Estimated by a model fitted to DFT

A complex of indium substituting for hafnium and selenium replacing an oxygen atom in m-HfO2 was studied in ML-HSE06, where its complex binding energy for total charge +3 equals 1.68 eV.
The Cu_i-H_i pair in sapphire (Al2O3) was studied in ML-predicted HSE06, where its energy lowering upon pairing, Cu_i(+2) + H_i(+1) → Cu_i–H_i(+3) equals -0.56 eV.
Within surrogate HSE06, substitutional Li on the Zr sublattice paired with a F atom at an interstitial site in monoclinic ZrO2 [P21/c] is found to have an energy released by the reaction Li_Zr(-3) + F_i(-1) → Li_Zr–F_i(-4) of -0.05 eV.
Within ML-HSE06, an O_i interstitial beside a Ti atom occupying a Zn site in zinc-blende ZnS is found to have a stabilization energy of the pair in Ti_Zn(+1) + O_i(-2) → Ti_Zn–O_i(-1) of 1.36 eV.
Sc on Si's site next to interstitial N in 4H-SiC was studied in ML-estimated HSE06, where its binding energy for Sc_Si(0) + N_i(+2) → Sc_Si–N_i(+2) equals 1.35 eV.
Within ML-predicted HSE06, a nearest-neighbor pair of a potassium interstitial and a missing oxygen atom in beta-Ga2O3 is found to have a binding energy (attraction positive) for v_O(0) + K_i(+1) → v_O–K_i(+1) of 0.22 eV.
Within surrogate HSE06, a nearest-neighbor pair of a N_i interstitial and fluorine in place of one nitrogen atom in wurtzite GaN is found to have a fixed-charge binding energy (q = +1) of 3.03 eV.
The nearest-neighbour pair of substitutional P on the O site and C on the O sublattice in alpha-quartz SiO2 [P3221] was studied in estimated HSE06, where its charge-neutral pair binding energy equals 3.02 eV.